Predictions of a model fitted to DFT for materials that may not exist (not simulated directly).

ML-PBEsol gives La4S5 [I4/m] a bulk modulus of 69 GPa.